F-43m InAs(110) on R-3c FeBO3(10-14); ML-r2SCAN+rVV10 (remark: this method failed a lab check); work of interfacial separation: 0.64 J m-2
I4/mmm Sr$_{4}$As$_{2}$O(001) grown on I4/mmm Ba$_{2}$SnO$_{4}$(001); ML-r2SCAN+rVV10 with HSE06 band edges; ΔE$_{v}$ (Sr$_{4}$As$_{2}$O relative to Ba$_{2}$SnO$_{4}$): 2.79 eV
Ga(010) on top of V-terminated SrVO$_{3}$(001); ML-r2SCAN+rVV10 (remark: this method failed a lab check); work of separation (WoS): 1.00 J m-2
monoclinic Sr$_{2}$ZnSbP (space group P2$_{1}$/m), (010) face, from the bulk band edges; ML-HSE06; ionization energy: 3.43 eV
AlN–In$_{0.0625}$Al$_{0.25}$Ga$_{0.6875}$N heterointerface, (0001) orientation, at the in-plane lattice constant of GaN; ML-HSE06 with spin–orbit coupling (remark: this method failed a lab check); ΔE$_{c}$ (In$_{0.0625}$Al$_{0.25}$Ga$_{0.6875}$N relative to AlN): -1.29 eV
amorphous In62Zn15Sn15Ga8 oxide; ML-r2SCAN+rVV10 (remark: a learned potential made the glass); ρ: 6.60 g cm⁻³
orthorhombic Rb$_{4}$Li$_{4}$PaNiTe$_{8}$ (space group Cmc2$_{1}$), protactinium self-interstitial (Pa$_{\mathrm{i}}$), at the chemical potential limit most favorable to the defect; ML-r2SCAN+rVV10 with HSE06 band edges (remark: further charges may be stable); formation energy (E$_{F}$ = E$_{g}$/2): 2.39 eV
orthorhombic Cs$_{3}$RbTa$_{2}$Ag$_{2}$Se$_{8}$ (space group Cmcm); ML-r2SCAN+rVV10 (remark: without LO-TO splitting); highest-frequency Γ mode without LO–TO splitting: 289 cm^-1
hexagonal MnS (space group P-6m2), (10-17) face; ML-r²SCAN; DFT-r2SCAN adsorption energy of atomic hydrogen: 0.68 eV
Ba3(VO4)2 (space group R-3m), Mg on O's site; ML-r2SCAN with HSE06 band edges (remark: further charges may be stable); E(0/+) - E$_{VBM}$: 4.20 eV
BL Na$_{2}$WSe$_{4}$; ML-r2SCAN+rVV10 (remark: this method failed a lab check); interlayer separation energy: 0.242 J m-2
PbSnO$_{3}$–LaScO$_{3}$ heterointerface, (001) orientation, at the in-plane lattice constant of PrScO$_{3}$; an ML model of a dielectric-dependent hybrid with spin–orbit coupling (remark: this method failed a lab check); ΔE$_{v}$ (PbSnO$_{3}$ relative to LaScO$_{3}$): 0.57 eV
a-SiO$_{2}$/a-HfO$_{2}$ interface with Sr–Ra oxide interlayer (cation ratio 75:25); ML-r²SCAN (remark: a learned potential made the glass; this method failed a lab check; the HfO2 is largely crystalline); gate threshold voltage shift: -1.192 V
tetragonal ZnSiP$_{2}$ (space group I-42d); ML-r²SCAN; r2SCAN high-frequency relative permittivity: 9.4
orthorhombic Nb$_{5}$Al$_{2}$B$_{2}$ (space group Cmce); ML-r²SCAN; B$_{0}$: 182 GPa
PbTaF2 (space group P63/mmc); ML-r²SCAN; B$_{0}$: 87 GPa
triclinic Zr$_{6}$Ta$_{2}$Ti$_{3}$CoRh$_{36}$ (space group P-1); ML-r²SCAN; bare plasma frequency ω$_{pl}$: 3.63 eV
SrGe on CdZnTe2(110); ML-r²SCAN; specific interface energy γ$_{i}$: -0.85 J m-2
tetragonal Ga$_{3}$Cu$_{2}$Pd$_{2}$ (space group P4/mmm); ML-r²SCAN; ΔE$_{f}$: -0.30 eV atom⁻¹
hexagonal NiAl$_{6}$Ge$_{2}$ (space group P-62m), (10-11) face; ML-PBEsol; workfunction: 4.27 eV
Sr$_{3}$Au on a-HfO$_{2}$; ML-r²SCAN (remark: a learned potential made the glass); unrelaxed work of separation: 2.27 J m-2
Pca2$_{1}$ Bi$_{2}$MoO$_{6}$(120) covered by Pm-3m SrZrO$_{3}$(110); ML-r2SCAN+rVV10 (remark: this method failed a lab check); work of interfacial separation: 1.38 J m-2
monoclinic Zn$_{5}$Zr$_{2}$N$_{6}$ (space group C2/c); ML-r²SCAN; rigidity modulus: 70 GPa
Mg(0001) on top of AlPO$_{4}$(10−12); ML-r2SCAN+rVV10 with HSE06 band edges; electron Schottky barrier: 2.00 eV